We used a machine-learned model to estimate what the named method would give for every value below; these are not calculations or measurements. Some random noise has been added.

For a film of Ir(111) on B-ended VB2(0001) (aluminium diboride structure) with 3.7 atoms of P per square nanometre at the interface (remark: not checked against measurements), ML-predicted r2SCAN gives the relaxed film-substrate work of separation as about 1.5 J/m².
Evaluating the separation energy per unit area (after relaxation, impurity kept on the side that minimizes the energy) for the Al3Sc(111)/C49-type TiSi2(010) junction incorporating 6.2e14 atoms/cm² of N (remark: this method has passed no lab check, and failed one on pairs that react) with ML-predicted r2SCAN+rVV10 gives 2.0 J/m².
The ML-predicted r2SCAN value of the film-substrate work of separation (including relaxation, with the impurity remaining on the surface where it is more stable) for the Cu(111)/Pd2Si(10-11) (Fe2P structure) boundary decorated with O at an areal density of 5.9 nm^-2 (remark: not checked against measurements) is about 1.7 J/m2.
With the ML-predicted r2SCAN functional, the relaxed film-substrate work of separation for the interface between W(110) and ZrN(001) (rock salt structure) containing H at a dose of 2.4e14 cm^-2 (remark: not checked against measurements) works out to 2.1 J/m2.
The short answer is that the ML-predicted r2SCAN relaxed adhesion energy (work per area to split the interface, minimized over which surface keeps the impurity) for Al3Sc(111) on PtCoO2(01-12) (delafossite structure) with F at a coverage of 0.62 ML between them (remark: not checked against measurements) is 1.0 J/m².
Result for Fe(110)/NiGe(011) (MnP structure) with N impurities at 4.7e14 cm⁻² between film and substrate (remark: this method has passed no lab check, and failed one on pairs that react), ML-predicted r2SCAN+rVV10 level, work of separation (relaxed separated slabs minus the joined interface, per unit area, with the impurity on its preferred side): 2.6 J/m².
As for rutile-type RuO2(110) covered first with 3.4 atoms of S per square nanometre and then with Ag(111) (remark: this method has passed no lab check, and failed one on pairs that react), the impurity-modified work of separation with ML-predicted r2SCAN+rVV10 comes out at 1.3 J/m².
Estimated relaxed separation energy per unit area for Re(0001) deposited over O at an areal density of 7.5 nm^-2 on baddeleyite-type ZrO2(-111) (remark: not checked against measurements) (ML-predicted r2SCAN): 0.7 J/m2.
For the interface between Cu(111) and Hf-ended HfB2(0001) (aluminium diboride structure) containing 2.6 atoms/nm² of H (remark: this method has passed no lab check, and failed one on pairs that react), the relaxed separation energy per unit area expected from ML-predicted r2SCAN+rVV10 is 3.8 J/m2.
